Surrogate-model predictions

zinc-blende GaAs, substitutional Te on the As site immediately neighbouring Ta at a site normally held by Ga / surrogate HSE06 (remark: shallow levels aren't counted) / energy of the +2/+1 transition below the conduction band bottom 0.95 eV